# Estimates from a network trained on simulations for possibly hypothetical materials (not simulated directly)

When EuBi$_2$Fe$_3$(10$\bar{1}$0) surface (#191) is calculated with ML-r²SCAN, the r²SCAN ΔE$_{ads}$(H) is -0.51 eV.
When Ba$_2$Mg$_4$InGaSi$_8$ (#115) is calculated with ML-r²SCAN, the predicted bandgap is 0.00 eV.
We ran ML-r²SCAN on ZrMnZn$_2$ (#63) and found that its predicted bandgap is 0.00 eV.
When Ca$_4$BiSb$_3$ (#156) is calculated with ML-r²SCAN, the predicted bandgap is 0.00 eV.
When nitrogen at the sulfur position in Hg$_3$CdS$_4$ (#121) is calculated with ML-HSE06 (remark: further charges may be stable), the (+/0) thermodynamic transition level above the valence band edge is 0.30 eV.
We ran ML-r2SCAN, quasi-harmonic to first order on YCrB$_2$O$_2$ (#65) and found that its r2SCAN-calculated average linear thermal expansivity at T = 300 K is 7.1 10⁻⁶/K.
When V$_4$Ca(O$_2$)$_5$ (#180) is calculated with ML-r²SCAN, the predicted bandgap is 0.39 eV.
When RuY/ZrO$_2$ is calculated with ML-r²SCAN (remark: a learned potential made the glass), the W$_{sep}$ (unrelaxed) is 3.72 J m-2.